Machine-learning estimates, not calculations

{"formula": "Ir(111) in contact with CeO₂(110)", "xc": "estimated r²SCAN+rVV10", "remark": "this method failed a lab check: a work of adhesion's change between two substrates", "work of separation [J/m²]": 1.5}
{"formula": "Cmc21 Bi2GeO5(110) on P63mc GaN(10-10)", "xc": "estimated r²SCAN+rVV10", "work of separation [J/m²]": 1.8}
{"formula": "Pm-3m LaSn3(110) on P63/m Nb3S4(10-10)", "xc": "estimated r²SCAN+rVV10", "work of separation [J/m²]": 1.7}
{"formula": "Pm-3m NiAl(110) on I-42d CuGaSe2(110)", "xc": "estimated r²SCAN+rVV10", "remark": "this method failed a lab check: work of separation", "work of separation [J/m²]": 1.1}
{"formula": "body-centered tetragonal In(110)/rhombohedral GeTe(112̄0) stack", "xc": "estimated r²SCAN+rVV10", "remark": "this method failed a lab check: work of separation", "work of separation [J/m²]": 0.7}
{"formula": "hexagonal Co(0001)/rhombohedral RbSmS₂(0001) stack", "xc": "estimated r²SCAN+rVV10", "remark": "this method failed a lab check: work of separation", "work of separation [J/m²]": 0.4}
{"formula": "Pnma HfSi(001) on Cmcm InVO4(010)", "xc": "estimated r²SCAN+rVV10", "remark": "this method failed a lab check: work of separation", "work of separation [J/m²]": 1.9}
{"formula": "cubic Ir(100)/orthorhombic ScAlN₂(010) [wurtzite (10-10)] stack", "xc": "estimated r²SCAN+rVV10", "remark": "this method failed a lab check: work of separation", "work of separation [J/m²]": 3.2}
{"formula": "cubic PbSe(111)/rhombohedral Ca₂AsI(0001) stack", "xc": "estimated r²SCAN+rVV10", "work of separation [J/m²]": 0.3}
{"formula": "Pm-3m ZrIr3(111) on P-6m2 TaN(10-10)", "xc": "estimated r²SCAN+rVV10", "work of separation [J/m²]": 2.9}
{"formula": "L12 HfIr₃(110)/orthorhombic CaBr₂(010) stack", "xc": "estimated r²SCAN+rVV10", "remark": "this method failed a lab check: work of separation", "work of separation [J/m²]": 0.8}
{"formula": "hexagonal WS₂(0001)/rhombohedral Bi₂Te₂S(0001) stack", "xc": "estimated r²SCAN+rVV10", "work of separation [J/m²]": 0.3}
{"formula": "rhombohedral Sb(0001)/fcc Ag(100) stack", "xc": "estimated r²SCAN+rVV10", "work of separation [J/m²]": 1.1}
{"formula": "C40 NbGe₂(101̄0)/fcc Pb(100) stack", "xc": "estimated r²SCAN+rVV10", "work of separation [J/m²]": 1.5}
{"formula": "trigonal Li₂ZrF₆(101̄1)/monoclinic Nb₂O₅(001) stack", "xc": "estimated r²SCAN+rVV10", "work of separation [J/m²]": 1.5}
{"formula": "fcc Cu(100)/hexagonal ZnS(101̄0) [4H polytype] stack", "xc": "estimated r²SCAN+rVV10", "remark": "this method failed a lab check: work of separation", "work of separation [J/m²]": 1.3}
{"formula": "Heusler Co₂MnSn(110)/monoclinic Ba₂ZnO₃(001) stack", "xc": "estimated r²SCAN+rVV10", "remark": "this method failed a lab check: work of separation", "work of separation [J/m²]": 1.3}
{"formula": "cubic TaC(100)/tetragonal Hf₅Te₄(110) stack", "xc": "estimated r²SCAN+rVV10", "work of separation [J/m²]": 1.4}
{"formula": "hexagonal NiAs(101̄0)/tetragonal Li₂CN₂(101) stack", "xc": "estimated r²SCAN+rVV10", "remark": "this method failed a lab check: work of separation", "work of separation [J/m²]": 0.4}
{"formula": "P63/mmc Be(0001) on R3m InSe(0001)", "xc": "estimated r²SCAN+rVV10", "remark": "this method failed a lab check: work of separation", "work of separation [J/m²]": 0.2}
{"formula": "Cu(111) in contact with Nb₂C(011̄2)", "xc": "estimated r²SCAN+rVV10", "remark": "this method has passed no lab check, and failed one on pairs that react", "work of separation [J/m²]": 3.1}
{"formula": "P63/mmc BN(0001) on R-3c CaCO3(0001)", "xc": "estimated r²SCAN+rVV10", "work of separation [J/m²]": 0.3}
{"formula": "Fm-3m LiI(100) on P63/mmc SrAgP(10-10)", "xc": "estimated r²SCAN+rVV10", "work of separation [J/m²]": 0.5}
{"formula": "orthorhombic NaAlF₄(010)/rhombohedral KHoS₂(0001) stack", "xc": "estimated r²SCAN+rVV10", "work of separation [J/m²]": 0.5}
{"formula": "δ-NbN(100)/tetragonal ZrAl₃(001) stack", "xc": "estimated r²SCAN+rVV10", "work of separation [J/m²]": 2.2}
{"formula": "Fm-3m PbS(110) on Pm-3m RbAu(100)", "xc": "estimated r²SCAN+rVV10", "work of separation [J/m²]": 0.7}
{"formula": "V(110) on CaO(001) (rock salt structure)", "xc": "estimated r²SCAN+rVV10", "remark": "this method failed a lab check: a work of adhesion's change between two substrates", "work of separation [J/m²]": 1.2}
{"formula": "Ag(001) in contact with LiCl(110)", "xc": "estimated r²SCAN+rVV10", "remark": "this method failed a lab check: a work of adhesion's change between two substrates", "work of separation [J/m²]": 0.5}
{"formula": "tetragonal AlGaAs₂(112) [zincblende (110)]/tetragonal Si₃Ge(110) [diamond structure (100)] stack", "xc": "estimated r²SCAN+rVV10", "work of separation [J/m²]": 1.6}
{"formula": "β-PbF₂(110)/orthorhombic BaPbO₃(100) stack", "xc": "estimated r²SCAN+rVV10", "work of separation [J/m²]": 0.7}
{"formula": "P4/mcc NbTe4(100) on Fm-3m TaN(100)", "xc": "estimated r²SCAN+rVV10", "work of separation [J/m²]": 1}
{"formula": "bcc Ta(110)/hexagonal BeO(112̄0) stack", "xc": "estimated r²SCAN+rVV10", "remark": "this method failed a lab check: work of separation", "work of separation [J/m²]": 1.3}